Learned estimates of DFT results for possibly hypothetical materials

| crystal | symmetry | theory | energy of formation [eV per atom] |
|---|---|---|---|
| Hf2Zn3Fe9Ni3Ge9 | R-3m | ML-r2SCAN | -0.2 |